Output of a DFT surrogate for known or invented materials (not simulated directly).

Formula  Space group  Functional  Mean electron effective mass [electron masses]
C24H26N4O6S2  P-1, triclinic  ML-r2SCAN+rVV10  6.8
K2AgBr4  P4/mmm  ML-r2SCAN+rVV10  3.9
Mg5V13AsO30  P21  ML-r2SCAN  16.2
WNiSrBaO6  P4/nmm, tetragonal  ML-r2SCAN+U  2.41